In<sub>0.625</sub>Ga<sub>0.375</sub>As<sub>0.9375</sub>P<sub>0.0625</sub>–CdS heterointerface, strained to InP (001) / ML-HSE06+SOC (remark: this method failed a lab check) / band offset CBM(CdS) − CBM(In<sub>0.625</sub>Ga<sub>0.375</sub>As<sub>0.9375</sub>P<sub>0.0625</sub>) 0.1 eV
a-SiO<sub>2</sub>/a-HfO<sub>2</sub> interface with Sr–Mg oxide interlayer (cation ratio 75:25) / ML-r²SCAN (remark: a learned potential made the glass; this method failed a lab check; the HfO2 is largely crystalline) / threshold voltage shift -1.01 V
a-Ge<sub>30</sub>Te<sub>35</sub>Se<sub>35</sub> (at.%) / ML-r²SCAN (remark: a learned potential made the glass) / static dielectric constant 15
Pr2Nd4ZnNi6Te2 in Pm / ML-r²SCAN / plasma energy 2.3 eV
In<sub>0.5</sub>Ga<sub>0.5</sub>As–In<sub>0.5</sub>Al<sub>0.5</sub>As<sub>0.375</sub>P<sub>0.625</sub> heterointerface, strained to InP (001) / ML-HSE06+SOC (remark: this method failed a lab check) / band offset CBM(In<sub>0.5</sub>Al<sub>0.5</sub>As<sub>0.375</sub>P<sub>0.625</sub>) − CBM(In<sub>0.5</sub>Ga<sub>0.5</sub>As) 0.7 eV
Ge<sub>3</sub>N<sub>4</sub> (10-10)/MgV<sub>2</sub>O<sub>6</sub> (001) / ML-r2SCAN+rVV10 with HSE06 band edges / band offset VBM(Ge<sub>3</sub>N<sub>4</sub>) − VBM(MgV<sub>2</sub>O<sub>6</sub>) 1.8 eV
tetragonal Mg<sub>2</sub>Mn<sub>3</sub>CdSe<sub>6</sub> (magnesium manganese cadmium selenide) in I4<sub>1</sub>/amd / ML-r²SCAN / heat of formation -1.1 eV per atom
NdN (100)/Si (100) / ML-r2SCAN+rVV10 with HSE06 band edges (remark: 4f levels left out) / band offset VBM(NdN) − VBM(Si) -0.4 eV
orthorhombic ordered Hf<sub>6</sub>MgAl<sub>1.5</sub>Ga<sub>0.5</sub>N<sub>3</sub> in Cmcm, (010)-oriented surface / ML-r²SCAN / WF 3.5 eV
cubic SiC in F-43m, Sn interstitial (Sn<sub>i</sub>) / an ML model of the study of a defect (r2SCAN, against HSE06's band edges) (remark: further charges may be stable) / defect formation energy E<sub>f</sub> (E<sub>F</sub> at midgap, most favorable chemical potentials) 8.5 eV
orthorhombic Eu-Al-V-W compound Eu<sub>7</sub>Al<sub>15</sub>V<sub>15</sub>W<sub>2</sub> in Amm2 / ML-GGA-PBEsol / electrical resistivity at 300 K 171 μΩ cm
hexagonal HfTaP<sub>2</sub> (hafnium tantalum phosphide) in P6<sub>3</sub>/mmc / ML-r²SCAN / heat of formation -1.1 eV per atom